Surrogate-model predictions

With ML-predicted r²SCAN+rVV10, we obtain for GaN(0001)A (P63mc) with a ZnO(0001)B (P63mc) overlayer an interfacial work of separation of 4.3 J/m2.

Calculations on P63/mmc MnTe(0001) on P-4m2 Ga2AsP(100) [zincblende (110)] with ML-predicted r²SCAN+rVV10 yield an interfacial work of separation of 0.6 J/m2.

Calculations on BAs(110) (F-43m) with a SmRh(110) (Pm-3m) overlayer with ML-predicted r²SCAN+rVV10 (remark: this method failed a lab check: work of separation) yield an interfacial work of separation of 2.5 J/m2.

With ML-predicted r²SCAN+rVV10, we obtain for ScS(100) (Fm-3m) with a ZrSi2(001) (Cmcm) overlayer an interfacial work of separation of 1.7 J/m2.

Calculations on CoSi2(110) (Fm-3m) with a NbB(001) (Cmcm) overlayer with ML-predicted r²SCAN+rVV10 yield an interfacial work of separation of 3.8 J/m2.

With ML-predicted r²SCAN+rVV10, we obtain for I41/amd WB(001) on P-3m1 Ti2O(0001) an interfacial work of separation of 5.5 J/m2.

With ML-predicted r²SCAN+rVV10, we obtain for GaN(10-10) (P63mc) with a HoTl(100) (Pm-3m) overlayer (remark: this method failed a lab check: work of separation) an interfacial work of separation of 2.8 J/m2.

Calculations on Ni(111) (Fm-3m) with a PdAs2(111) (Pa-3) overlayer with ML-predicted r²SCAN+rVV10 yield an interfacial work of separation of 3.2 J/m2.